Rough figures, taken from calculations and perturbed at random.

For N substituting for Ge or Si at the Si/Si0.75Ge0.25(001) interface (incorporated dose: 1.66x10^14 at/cm2) (remark: another sort of site lies lower; the alloy is an ordered stand-in; a nearly equal site gives another shift), we find the approximate DFT-r2SCAN energy relative to the main interface site (in place of Ge, in the sixth atomic layer of Si0.75Ge0.25) to be 0.03 eV.
For SiH on MoS2, the electron barrier from the lower sheet into the upper at the approximate r2SCAN+rVV10 with HSE06 band edges level of theory is about 1.23 eV.
The approximate DFT-r2SCAN result for the activation energy of diffusion of vacancy-assisted diffusion of substitutional Au on Pt sites in fcc platinum is 1.71 eV.
We consider a C dopant on an O site in monoclinic HZO (No. 7, ordered alloy) (remark: the host may rearrange around C_O(+6); C_O(+6) may not be converged; the host may rearrange around C_O(+4)), for which the approximate PBE0 transition level above valence band (+6/+4) is about 2.5 eV.
Entry for La on Zr's site next to Y on Zr's site in HfZrO4 (Pc, an ordered alloy) (remark: the host may rearrange around La_Zr–Y_Zr(+1)): approximate PBE0 transition level above valence band (+1/0) = 1.30 eV.
